| Crystal | Symmetry | Functional | E_f [eV per atom] |
|---|---|---|---|
| Pr₂C₂Te | C2/m | ML-HSE06 | -0.9 |
| Rh₂CuAg₃Sb₃ | Imm2 | ML-r2SCAN | -0.1 |
| LiMgLuH6 | Pccm | ML-r2SCANh | -0.5 |
| Ge₆N₅ | P6/mmm | ML-LDA | -0.1 |